* MgCdAlSn<sub>2</sub>N<sub>5</sub> (space group I-42d): ML-HSE06 estimated band gap 1.8 eV
* TlGaSe3 (space group Cc): ML-HSE06 estimated band gap 1.7 eV